Estimates from a network trained on simulations for possibly hypothetical materials

With ML-r2SCAN+rVV10 shifted to the HSE06 gap, we obtain for the potassium lanthanum yttrium telluride K3La2YTe6 in No. 12 a direct absorption onset at α = 1 μm⁻¹ of 2.85 eV.
With ML-r2SCAN+rVV10 shifted to the HSE06 gap, we obtain for Cs2CeIn2Sb4 in C2/m a direct absorption onset at α = 1 μm⁻¹ of 0.87 eV.
With ML-r2SCAN+rVV10 shifted to the HSE06 gap, we obtain for the potassium yttrium actinium telluride K3Y2AcTe6 in No. 12 a direct absorption onset at α = 1 μm⁻¹ of 2.96 eV.
Calculations on MgGeSe in No. 61 with ML-r2SCAN+rVV10 shifted to the HSE06 gap yield a direct absorption onset at α = 1 μm⁻¹ of 1.57 eV.
With ML-r2SCAN shifted to the HSE06 gap, we obtain for SrCaMnS3 in Cmcm a direct absorption onset at α = 1 μm⁻¹ of 3.45 eV.
With ML-r2SCAN shifted to the HSE06 gap, we obtain for the gadolinium lanthanum oxide GdLa15O24 in No. 5 a direct absorption onset at α = 1 μm⁻¹ of 5.23 eV.
Calculations on the francium sodium thallium chloride FrNa2TlCl4 in No. 10 with ML-r2SCAN+rVV10 shifted to the HSE06 gap yield a direct absorption onset at α = 1 μm⁻¹ of 4.86 eV.
With ML-r2SCAN shifted to the HSE06 gap, we obtain for MnH5BrN2 in No. 76 a direct absorption onset at α = 1 μm⁻¹ of 4.98 eV.
Calculations on the thallium copper silver hydride Tl2CuAgH4 in No. 70 with ML-r2SCAN shifted to the HSE06 gap yield a direct absorption onset at α = 1 μm⁻¹ of 1.98 eV.
Calculations on Ba2GeO5 in No. 8 with ML-r2SCAN+rVV10 shifted to the HSE06 gap yield a direct absorption onset at α = 1 μm⁻¹ of 4.99 eV.
Calculations on Y2NH3 in No. 12 with ML-r2SCAN shifted to the HSE06 gap yield a direct absorption onset at α = 1 μm⁻¹ of 2.75 eV.
Calculations on the yttrium manganese iron oxide YMnFeO4 in No. 12 with ML-r2SCAN shifted to the HSE06 gap yield a direct absorption onset at α = 1 μm⁻¹ of 2.53 eV.
Calculations on the cesium thallium bromide Cs2Tl3Br5 in No. 12 with ML-r2SCAN+rVV10 shifted to the HSE06 gap yield a direct absorption onset at α = 1 μm⁻¹ of 3.59 eV.
With ML-r2SCAN shifted to the HSE06 gap, we obtain for Y2O2Se in I4/mmm a direct absorption onset at α = 1 μm⁻¹ of 3.76 eV.
Calculations on GaCrAsO6 in No. 102 with ML-r2SCAN+U shifted to the HSE06 gap yield a direct absorption onset at α = 1 μm⁻¹ of 1.91 eV.
With ML-r2SCAN shifted to the HSE06 gap, we obtain for BrYbP2O7 in No. 14 a direct absorption onset at α = 1 μm⁻¹ of 3.17 eV.